Neural-network predictions (not first-principles results):

* tetragonal MgBe4Se5 [I-4m2]: ML-r²SCAN+rVV10 bulk modulus 73 GPa
* monoclinic La4O3P2 [C2/m]: ML-DFT (r2SCAN) bulk modulus 75 GPa
* CuW2O5 [C2/c]: ML-r²SCAN+U+rVV10 bulk modulus 172 GPa
* Mn2Be2GaGeCN [P4mm]: ML-DFT (r2SCAN) bulk modulus 128 GPa
* orthorhombic Na2Ca3Ag4Sn2S10 [Cmc2_1]: ML-r²SCAN+rVV10 bulk modulus 48.1 GPa
* tetragonal FeNi3Al2 [P4/mmm]: ML-DFT (r2SCAN) bulk modulus 180 GPa
* hexagonal BaPt3Ga4 [P-62m]: ML-DFT (r2SCAN) bulk modulus 97 GPa
* tetragonal YAg9Al2 [P4/mmm]: ML-DFT (r2SCAN) bulk modulus 98 GPa
* tetragonal Ru2CuAl [I4/mmm]: ML-DFT (r2SCAN) bulk modulus 225 GPa
* orthorhombic Ni5PtZn6 [Cmmm]: ML-DFT (r2SCAN) bulk modulus 175 GPa
* Hf2ONCl2 [R3m]: ML-DFT (r2SCAN) bulk modulus 40.1 GPa
* ScW3S4 [P-43m]: ML-DFT (r2SCAN) bulk modulus 77 GPa